crystal  functional  valence offset (film less substrate) [eV]
P42/mnm MgF2(110) on Fm-3m SrSe(100)  ML-r2SCAN+rVV10 with HSE06 band edges  -5.79